# Estimates from a network trained on simulations for materials that may not exist

crystalline Nb3HfC4 on amorphous ZrO2 / ML-r²SCAN (remark: a learned potential made the glass) / work of adhesion W_ad for rigid separation 1.91 J m-2
monoclinic FLiO3S [P21], O_F / ML-r²SCAN with HSE06 band edges (remark: further charges may be stable) / (−1/0) defect level above the top of the valence band 3.31 eV
NaTaO3/KNbO3 interface, coherently strained to (001)-oriented GdScO3 / an ML model of a dielectric-dependent hybrid + spin-orbit coupling (remark: this method failed a lab check) / conduction band lineup (KNbO3 measured from NaTaO3) -1.03 eV
trigonal LiMgN2Y [P3m1] / ML-r²SCAN (remark: without LO-TO splitting) / highest phonon wavenumber at q = 0 (without LO–TO splitting) 598 cm⁻¹
KxNa1−xTaO3 (x = 0.5)/YScxIn1−xO3 (x = 0.25) interface, coherently strained to (001)-oriented PbZr0.25Hf0.75O3 / an ML model of a dielectric-dependent hybrid + spin-orbit coupling (remark: this method failed a lab check) / valence band lineup (K0.5Na0.5TaO3 measured from YSc0.25In0.75O3) 0.12 eV
formicaite (C2H2CaO4) / ML-r²SCAN+rVV10 / effective mass (holes) 7.8 m₀
Ti [P63/mmc], dilute Sb solute / ML-r²SCAN / ΔH_sol (elemental solute reference) -1.33 eV
amorphous Te7Se93 / ML-r²SCAN+rVV10 (remark: a learned potential made the glass) / E-modulus 12.1 GPa
triclinic Cr2KO8Tb (110) surface [P-1] / ML-r²SCAN (remark: 4f levels left out) / ionization potential 7.41 eV
cubic BaO (100) on top of rhombohedral RbDyO2 (10-14) / ML-r²SCAN+rVV10 (remark: this method failed a lab check) / work of separation 0.72 J m-2
rhombohedral CaI6K4 [R-3c] / ML-r²SCAN+rVV10 / effective mass (holes) 3.3 m₀
hexagonal OZn [P63mc], N_O / ML-r²SCAN (remark: further charges may be stable) / (−1/0) defect level above the top of the valence band 1.49 eV